Formula & Space group & Functional & Estimated E$_{g}$ [eV] \\
\hline
NiGeO4 & Pnma & ML-r2SCAN+rVV10 & 0.87 \\
Rh$_{3}$NiB$_{2}$ & Ibam, orthorhombic & ML-DFT-r2SCAN & 0.00 \\
Ag$_{5}$Ga$_{4}$Ce$_{3}$Te$_{2}$S$_{12}$ & C2, monoclinic & ML-r2SCANh & 1.20 \\
CrSc2Te3 & C2/m & ML-DFT-r2SCAN & 0.00 \\